Estimates for ideal, clean interfaces

Task: estimate the estimated r2SCAN+rVV10 result for Pmmn Ag3Sn(001) on Pmmn TaNi3(010).
Answer: work of separation (WoS) 3.28 J/m^2

Q: What does estimated r2SCAN+rVV10 give for I-42d ZnCN2(110) on Fm-3m HgF2(110)?
A: The work of separation (WoS) is 0.85 J/m^2.

Q: What does estimated r2SCAN+rVV10 give for lead chlorofluoride (001) (P4/nmm) on top of CaIn2P2(0001) (P63/mmc)?
A: The work of separation (WoS) is 0.58 J/m^2.

Task: estimate the estimated r2SCAN+rVV10 result for SrGeTeO6(0001) (P312) on top of boron(10-11) (R-3m).
Answer: work of separation (WoS) 0.6 J/m^2

Task: estimate the estimated r2SCAN+rVV10 result for zinc selenide (110) (F-43m) on top of germanium dioxide (101) (P42/mnm).
Answer: work of separation (WoS) 0.36 J/m^2

Q: What does estimated r2SCAN+rVV10 give for BaAg2(112) (Imma) on top of tin(100) (I41/amd)?
A: The work of separation (WoS) is 1.31 J/m^2.

Q: What does estimated r2SCAN+rVV10 give for BaNbO3(110) (Pm-3m) on top of NbIr3(110) (Pm-3m)?
A: The work of separation (WoS) is 2.88 J/m^2.

Task: estimate the estimated r2SCAN+rVV10 result for P4/mcc NbTe4(110) on Fm-3m Tl2PtCl6(110) (remark: this method failed a lab check: work of separation).
Answer: work of separation (WoS) 0.44 J/m^2

Task: estimate the estimated r2SCAN+rVV10 result for NbRh3(100) (Pm-3m) on top of Co2AlSi2(01-11) (P-3m1).
Answer: work of separation (WoS) 4.89 J/m^2

Q: What does estimated r2SCAN+rVV10 give for lanthanum phosphide (100) (Fm-3m) on top of antimony selenide (100) (Pnma)?
A: The work of separation (WoS) is 0.44 J/m^2.

Task: estimate the estimated r2SCAN+rVV10 result for SRO(100) (Pnma) on top of yttrium scandate (100) (Pnma) (remark: this method failed a lab check: work of separation).
Answer: work of separation (WoS) 3.3 J/m^2

Task: estimate the estimated r2SCAN+rVV10 result for SrHg(110) (Pm-3m) on top of niobium nitride (10-12) (P-6m2).
Answer: work of separation (WoS) 2.74 J/m^2

Task: estimate the estimated r2SCAN+rVV10 result for molybdenum disilicide (101) (I4/mmm) on top of silver subfluoride (01-11) (P-3m1).
Answer: work of separation (WoS) 2.07 J/m^2

Task: estimate the estimated r2SCAN+rVV10 result for Li(110) on CaTiO3(100) (orthorhombic perovskite structure) (remark: this method failed a lab check: a work of adhesion's change between two substrates).
Answer: interfacial cleavage energy 1.37 J/m^2

Task: estimate the estimated r2SCAN+rVV10 result for dihafnium sulfide (0001) (P63/mmc) on top of LaCu2(0001) (P6/mmm).
Answer: work of separation (WoS) 3.65 J/m^2

Q: What does estimated r2SCAN+rVV10 give for Im-3m Nb(111) on Fd-3m HfMo2(111)?
A: The work of separation (WoS) is 5.19 J/m^2.